Machine-learning estimates, not calculations

HfO2 in Pca21, Pd_int in charge state +2, polar orthorhombic | ML-estimated HSE06 | migration enthalpy: 2.28 eV